## glassy 60.4SiO2·29.7SrO·9.9Al2O3
ML-r²SCAN with HSE06's shift results
remark: a learned potential made the glass; this method failed a lab check
predicted Eg (Tauc): 6.3 eV

## CrNi3 (space group Pm-3m, cubic)
ML-r²SCAN, quasi-harmonic to first order results
r2SCAN-calculated average linear thermal expansivity at room temperature: 11 10⁻⁶/K

## In2Ga6Al (space group Cmmm, orthorhombic)
ML-DFT (r2SCAN) results
K0: 54 GPa

## CrAs2Se8 (space group C2/c, monoclinic)
ML-DFT (r2SCAN) results
remark: without LO-TO splitting
highest-frequency Γ mode without LO–TO splitting: 328 cm-1

## AgSeO4·H2O (space group P-1, triclinic)
ML-hybrid DFT (HSE06) results
predicted Eg: 2.4 eV

## glassy 85.1SiO2·12.6Al2O3·2.3P2O5
ML-r²SCAN+rVV10 results
remark: a learned potential made the glass
mass density ρm: 2.3 g cm⁻³

## SrAg2F4 (space group Ima2)
ML-r²SCAN+rVV10 results
predicted Eg: 1.3 eV

## palladium dioxide (PdO2) (space group P2_1/c, monoclinic), evaluated at temperature T = 300 K
ML-r²SCAN+rVV10 results
isotopically pure lattice thermal conductivity: 67 W/m-K